Re3La deposited on a-Al2O3
functional: ML-r2SCAN meta-GGA
remark: a learned potential made the glass; this method failed a lab check
effective workfunction Φ_eff: 3.41 eV

largely disordered Hf3Pt on amorphous ZrO2 with 2 O/nm² between them
functional: ML-r2SCAN meta-GGA
remark: a learned potential made the glass; this method failed a lab check
effective workfunction Φ_eff: 3.59 eV